Task: estimate the ML-DFT-r2SCAN result for PtSn on c-BN(110).
Answer: interface energy 3.85 J/m²